Estimates from a network trained on simulations for known or invented materials.

formula	method	remark	volumetric mass density [g/cm3]
amorphous N60Fe25B12Y3	ML-r²SCAN	a learned potential made the glass	4.58